Estimates for ideal, clean interfaces

Th(100) on a VIr3(100) substrate by ML-r2SCAN+rVV10 -> work of separation 4.48 J/m²
ZnWO4(010) on an AlF3(01-12) substrate by ML-r2SCAN+rVV10 -> work of separation 0.88 J/m²
ZrRu(100) on a Na2S(111) substrate by ML-r2SCAN+rVV10 (remark: this method failed a lab check: work of separation) -> work of separation 1.01 J/m²
Pt(111) on a Rb2PtS2(001) substrate by ML-r2SCAN+rVV10 (remark: this method failed a lab check: work of separation) -> work of separation 0.74 J/m²
CoSn2(101) on a TeO3(01-12) substrate by ML-r2SCAN+rVV10 (remark: this method failed a lab check: work of separation) -> work of separation 2.49 J/m²
Ni3Se2(10-11) on a Cu2HgSiTe4(001) substrate by ML-r2SCAN+rVV10 (remark: this method failed a lab check: work of separation) -> work of separation 0.94 J/m²
C2/m HgCdO2(010) on P63/mmc Sc2O2S(0001) by ML-r2SCAN+rVV10 -> work of separation 0.81 J/m²
tetragonal YSi2(001) on an InSb(100) substrate by ML-r2SCAN+rVV10 (remark: this method failed a lab check: work of separation) -> work of separation 1.44 J/m²
fcc Co(110) on an OsSb2(010) substrate by ML-r2SCAN+rVV10 (remark: this method failed a lab check: work of separation) -> work of separation 2.15 J/m²
Zr(10-11) on an Au(110) substrate by ML-r2SCAN+rVV10 -> work of separation 4.03 J/m²
Fm-3m Ir(100) on P6/mmm TaB2(10-12) by ML-r2SCAN+rVV10 -> work of separation 5.52 J/m²
Sc2C(0001) on a SrS2(112) substrate by ML-r2SCAN+rVV10 (remark: this method failed a lab check: work of separation) -> work of separation 3.36 J/m²
Cr2AlC(10-10) on a SrN6(011) substrate by ML-r2SCAN+rVV10 (remark: this method failed a lab check: work of separation) -> work of separation 0.55 J/m²
P4/mbm Mo3B2(110) on I4/mcm Co2B(101) by ML-r2SCAN+rVV10 -> work of separation 5.31 J/m²
I4/mmm Pt2Si(101) on P63/mcm Zr5Ge3(0001) by ML-r2SCAN+rVV10 -> work of separation 3.39 J/m²
Co2B(101) on an Ag2O(110) substrate by ML-r2SCAN+rVV10 (remark: this method failed a lab check: work of separation) -> work of separation 2.51 J/m²
LaBi(100) on a BaS3(001) substrate by ML-r2SCAN+rVV10 (remark: this method failed a lab check: work of separation) -> work of separation 1.45 J/m²
NaBr(100) on a LiCl(100) substrate by ML-r2SCAN+rVV10 -> work of separation 0.2 J/m²
Fm-3m ScSe(100) on I41/amd YSi2(103) by ML-r2SCAN+rVV10 -> work of separation 1.17 J/m²
CaAg(111) on a Th3P4(110) substrate by ML-r2SCAN+rVV10 (remark: this method failed a lab check: work of separation) -> work of separation 1.54 J/m²
MgS(100) on an Er2O2Se(01-11) substrate by ML-r2SCAN+rVV10 -> work of separation 1 J/m²
ScPd3(111) on a BP(111)B substrate by ML-r2SCAN+rVV10 (remark: this method failed a lab check: work of separation) -> work of separation 2.57 J/m²
Sr(0001) on a LiZn(100) substrate by ML-r2SCAN+rVV10 -> work of separation 1.05 J/m²
TiSi(110) on a hexagonal C(0001) substrate by ML-r2SCAN+rVV10 -> work of separation 0.53 J/m²
cubic CuI(100) on a Cu2HgSiTe4(001) substrate by ML-r2SCAN+rVV10 -> work of separation 0.79 J/m²
HfC(100) on a Na3OCl(100) substrate by ML-r2SCAN+rVV10 (remark: this method failed a lab check: work of separation) -> work of separation 1.88 J/m²
MoP2(010) on a GaO2H(100) substrate by ML-r2SCAN+rVV10 (remark: this method failed a lab check: work of separation) -> work of separation 0.2 J/m²
TiGe2(111) on a Pd(111) substrate by ML-r2SCAN+rVV10 -> work of separation 3.34 J/m²
Mo(110) on a CrO2(101) substrate by ML-r2SCAN+rVV10 -> work of separation 3.68 J/m²
NbAu2(10-10) on a Na(100) substrate by ML-r2SCAN+rVV10 -> work of separation 1.78 J/m²
Rb2Te(110) on a RbI(110) substrate by ML-r2SCAN+rVV10 -> work of separation 0.26 J/m²
Y5Si3(0001) on a CaMg2Bi2(0001) substrate by ML-r2SCAN+rVV10 (remark: this method failed a lab check: work of separation) -> work of separation 2.18 J/m²